Machine-learning estimates, not calculations

- bixbyite Sc2O3, nearest-neighbor pair of niobium substituting for scandium and iodine on the oxygen site: ML-estimated HSE06 defect-pair binding energy for I_O(+1) + Nb_Sc(+2) → I_O–Nb_Sc(+3) -0.19 eV
- quartz-type GeO2, complex of a Na_Ge substitution and a chlorine interstitial: ML-estimated HSE06 complex binding energy for total charge +1 2.04 eV
- ZB GaAs, Si on the Ga sublattice immediately neighbouring Sc on the Ga sublattice: surrogate HSE06 binding energy in the neutral charge state 0.03 eV
- quartz (SiO2) (P3221), one Ca atom in place of a host Si atom and K at an interstitial site side by side: ML-estimated HSE06 stabilization energy of the pair in Ca_Si(-1) + K_i(+1) → Ca_Si–K_i(0) 1.93 eV
- monoclinic HfO2, Cd on Hf's site next to S on O's site: ML-HSE06 binding energy at E_F = the host's own trapped hole's level 1.76 eV
- bixbyite In2O3, nearest-neighbor pair of tin at an indium site and a Ca_In substitution: ML-HSE06 binding energy of the complex formed via Ca_In(0) + Sn_In(+1) → Ca_In–Sn_In(+1) 0.22 eV
- zinc-blende ZnS, complex of a La atom occupying a Zn site and an extra, interstitial Cu atom: ML-predicted HSE06 binding energy (positive if they attract) (La_Zn(+1) + Cu_i(-1) → La_Zn–Cu_i(0)) 0.82 eV
- CuAu-type InGaAs2, Sn at a site normally held by Ga directly beside the C-on-In substitution, an ordered alloy: surrogate HSE06 energy lowering upon pairing, C_In(+1) + Sn_Ga(+1) + 2 e⁻ → C_In–Sn_Ga(0) 0.06 eV
- wurtzite AlN, complex of a sulfur atom occupying a nitrogen site and a W_Al substitution: ML-estimated HSE06 defect-pair binding energy for S_N(+1) + W_Al(0) → S_N–W_Al(+1) 0.64 eV
- InGaZnO4 (P2/m), Sn on In's site next to interstitial Fe, an ordered alloy: estimated HSE06 equilibrium binding energy at the valence band's top -1.34 eV
- diamond-cubic Ge (Fd-3m), 1NN complex of one B atom in place of a host Ge atom with substitutional Zn on the Ge site: surrogate HSE06 energy gain upon B_Ge(-1) + Zn_Ge(-2) → B_Ge–Zn_Ge(-3) -0.6 eV
- h-BN, W occupying one B site immediately neighbouring O at a site normally held by N: ML-predicted HSE06 binding energy associated with O_N(+1) + W_B(-1) → O_N–W_B(0) 3.13 eV
- alpha-SnO (P4/nmm), complex of substitutional N on the O site and Cu at an interstitial site at nearest-neighbour separation: surrogate HSE06 association energy for N_O(-1) + Cu_i(+1) → N_O–Cu_i(0) 0.55 eV
- hexagonal La2O3, Mg on La's site next to Y on La's site: surrogate HSE06 binding energy at E_F = mid-gap 0.13 eV
- 4H-carborundum (P63mc, hexagonal), complex of C-site Pt and Si-site vanadium: surrogate HSE binding energy (Pt_C⁰ + vanadium_Si¹⁻ ⇌ (Pt_C-vanadium_Si)¹⁻, energy cost of separating the pair) 1.46 eV
- MgO (Fm-3m), C_O-Cd_Mg pair: estimated HSE06 energy gain upon C_O(0) + Cd_Mg(0) → C_O–Cd_Mg(0) 0.56 eV